Output of a DFT surrogate

Task: estimate the ML-rev-vdW-DF2 result for a (110)-oriented tetragonal potassium manganese telluride KMnTe<sub>2</sub> surface (space group I-42d, no. 122).
Answer: workfunction 4.49 eV